Machine-learning estimates, not calculations

According to surrogate r2SCAN+rVV10, a film of cubic AuZn (100) on cubic ZrC (100) has an interfacial work of separation of 2.5 J m⁻².

At the surrogate r2SCAN+rVV10 level, CuAu(101) on MoSi2(001) (molybdenum disilicide structure) (remark: this method has passed no lab check, and failed one on pairs that react) shows an interfacial work of separation of 2.8 J m⁻².

At the surrogate r2SCAN+rVV10 level, R-3c Zr3O(10-11) on Pmmn RuB2(100) shows an interfacial work of separation of 4.3 J m⁻².

According to surrogate r2SCAN+rVV10, Al (111) on top of MoSi-terminated Mo3Si (001) (remark: this method has passed no lab check, and failed one on pairs that react) has an interfacial work of separation of 3.2 J m⁻².